These calculated values have been blurred a little, so none is exact

Compound; System; Functional; Complex binding energy for neutral defects (energy cost of separating the pair) [eV]
4H-silicon carbide; B-N pair (B_{Si}–N_{C}); approximate HSE06 hybrid DFT; 3.74